Estimated by a model fitted to DFT

Crystal & Method & Remark & Interfacial work of separation [J m-2] \\
\hline
I41/a CaWO4(001) on C2221 BaNb2O6(010) & ML-predicted r2SCAN+rVV10 & - & 0.64 \\
MoO₂(100) [P2₁/c] grown on Pd₂Si(0001) [P6̄2m] & ML-predicted r2SCAN+rVV10 & - & 1.54 \\
P6/mmm NbB2(11-20) on Fm-3m BaO(100) & ML-predicted r2SCAN+rVV10 & this method failed a lab check: work of separation & 1.39 \\
Pm-3n Nb3Pt(110) on P2/c Lu2WO6(101) & ML-predicted r2SCAN+rVV10 & this method failed a lab check: work of separation & 2.78 \\
LaCu₂(101̄1) [P6/mmm] grown on IrGe(001) [Pnma] & ML-predicted r2SCAN+rVV10 & - & 2.95 \\
BaAg₅(101̄0) [P6/mmm] grown on RuAl(100) [Pm3̄m] & ML-predicted r2SCAN+rVV10 & - & 2.87 \\
TaB(010) [Cmcm] grown on BN(110) [F4̄3m] & ML-predicted r2SCAN+rVV10 & this method failed a lab check: work of separation & 2.9 \\
Ru(101̄0) [P6₃/mmc] grown on PdSi(101) [Pnma] & ML-predicted r2SCAN+rVV10 & - & 3.92 \\
CuZn(110) on RuSi(110) (caesium chloride structure) & ML-predicted r2SCAN+rVV10 & this method has passed no lab check, and failed one on pairs that react & 3.05 \\
Cr₂AlC(0001) [P6₃/mmc] grown on Nb₅Ge₃(101) [I4/mcm] & ML-predicted r2SCAN+rVV10 & - & 4.71 \\
K₃OI(110) [Pm3̄m] grown on Cs₂SnCl₆(110) [Fm3̄m] & ML-predicted r2SCAN+rVV10 & - & 0.28 \\
LaPb₃(111) [Pm3̄m] grown on HfS₂(0001) [P3̄m1] & ML-predicted r2SCAN+rVV10 & this method failed a lab check: work of separation & 0.61 \\
Ti₃SiC₂(101̄2) [P6₃/mmc] grown on Ti₂AlC(0001) [P6₃/mmc] & ML-predicted r2SCAN+rVV10 & - & 4.29 \\
HgCdO₂(100) [C2/m] grown on Dy₂O₂Te(101) [I4/mmm] & ML-predicted r2SCAN+rVV10 & - & 1.2 \\
P63/mmc Na3Sb(0001) on F-43m InSb(111)A & ML-predicted r2SCAN+rVV10 & - & 0.72 \\
Bi₄Se₃(0001) [R3̄m] grown on V₂AlC(0001) [P6₃/mmc] & ML-predicted r2SCAN+rVV10 & - & 2.66 \\